Values estimated by a neural network for real and hypothetical materials (not simulated directly)

Calculations on NiPdSi (Fdd2) with ML-DFT (r2SCAN) yield a vibrational Helmholtz free energy at 200 K of 22.3 meV atom⁻¹.

With ML-r2SCAN+rVV10, we obtain for LaIn3Te6 (P4/ncc) a vibrational Helmholtz free energy at 200 K of -23.3 meV atom⁻¹.

Calculations on Tl2PbF6 (P-3m1) with ML-DFT (r2SCAN) yield a vibrational Helmholtz free energy at 200 K of -4.2 meV atom⁻¹.

With ML-r2SCAN+rVV10, we obtain for Mn2Bi2Se5 (P-3m1) a vibrational Helmholtz free energy at 200 K of -14.8 meV atom⁻¹.

Calculations on Si9O17 (P31) with ML-DFT (r2SCAN) yield a vibrational Helmholtz free energy at 200 K of 97.1 meV atom⁻¹.

Calculations on Ti(SO3)2 (titanium(IV) sulfite) (P2_1/c) with ML-r2SCAN+U yield a vibrational Helmholtz free energy at 200 K of 71.9 meV atom⁻¹.

Calculations on MnRuCl6 (P-4) with ML-DFT (r2SCAN) yield a vibrational Helmholtz free energy at 200 K of 11.6 meV atom⁻¹.

With ML-r2SCAN+rVV10, we obtain for Ba2CaZrS5 (Cmc2_1) a vibrational Helmholtz free energy at 200 K of 9.5 meV atom⁻¹.

With ML-DFT (r2SCAN), we obtain for BaCa9Mg2Ge6 (P-1) a vibrational Helmholtz free energy at 200 K of -0.8 meV atom⁻¹.

Calculations on HfOsIrAl (F-43m) with ML-DFT (r2SCAN) yield a vibrational Helmholtz free energy at 200 K of 16.0 meV atom⁻¹.

With ML-r2SCAN+rVV10, we obtain for ZnCu(SO4)(OH)2 (P21/m) a vibrational Helmholtz free energy at 200 K of 116.6 meV atom⁻¹.

With ML-r2SCAN+rVV10, we obtain for BaMo3Te3 (P6_3/m) a vibrational Helmholtz free energy at 200 K of -2.4 meV atom⁻¹.

With ML-r2SCAN+U, we obtain for SrSc2VO6 (P1) a vibrational Helmholtz free energy at 200 K of 56.2 meV atom⁻¹.

With ML-DFT (r2SCAN), we obtain for Mn13Cu3Si3Sb8 (P4/nmm) a vibrational Helmholtz free energy at 200 K of 3.4 meV atom⁻¹.

With ML-r2SCAN+rVV10, we obtain for SbGaP2 (Cm) a vibrational Helmholtz free energy at 200 K of 18.5 meV atom⁻¹.

Calculations on Cs2La2PaS6 (C2/m) with ML-r2SCAN+rVV10 yield a vibrational Helmholtz free energy at 200 K of -2.9 meV atom⁻¹.